Crystal & Functional & Schottky barrier Φ$_n$ [eV] \\
\hline
Cd(0001) on LaAlO3(11−20) (rhombohedral perovskite structure) & ML-r2SCAN+rVV10 with HSE06 band edges & 1.25 \\
CuPd(110) on Al-terminated LiAlO$_2$(101) & ML-r2SCAN+rVV10 with HSE06 band edges & 3.56 \\
V(110) on AlN(11$\bar{2}$0) & ML-r2SCAN+rVV10 with HSE06 band edges & 2.45 \\
Cr(110) on YVO$_4$(100) & ML-r2SCAN+rVV10 with HSE06 band edges & 0.38 \\
NiAl(110) on KTaO3(110) (cubic perovskite structure) & ML-r2SCAN+rVV10 with HSE06 band edges & -0.42 \\
Rh(001) on CaCO$_3$(10$\bar{1}$4) & ML-r2SCAN+rVV10 with HSE06 band edges & 4.00 \\
Pt(001) on K-terminated KMgF$_3$(001) & ML-r2SCAN+rVV10 with HSE06 band edges & 6.19 \\
Cu(111) on MgSiN$_2$(100) & ML-r2SCAN+rVV10 with HSE06 band edges & 3.30 \\
W(110) on GeO2(101) (rutile structure) & ML-r2SCAN+rVV10 with HSE06 band edges & 0.50 \\
Ni(001) on LaAlO$_3$(11$\bar{2}$0) & ML-r2SCAN+rVV10 with HSE06 band edges & 1.64 \\
Bi(0001) on BaWO4(001) (scheelite structure) & ML-r2SCAN+rVV10 with HSE06 band edges & 2.36 \\
Ru(0001) on MgAl$_2$O$_4$(001) & ML-r2SCAN+rVV10 with HSE06 band edges & 3.33 \\
Pb(001) on corundum-type In$_2$O$_3$(11$\bar{2}$0) & ML-r2SCAN+rVV10 with HSE06 band edges & -0.63 \\
Au(001) on LaAlO$_3$(11$\bar{2}$0) & ML-r2SCAN+rVV10 with HSE06 band edges & 2.04 \\
Sb(0001) on AlN(11$\bar{2}$0) & ML-r2SCAN+rVV10 with HSE06 band edges & 3.38 \\
Pt(111) on rutile-type TiO$_2$(100) & ML-r2SCAN+rVV10 with HSE06 band edges & 0.58 \\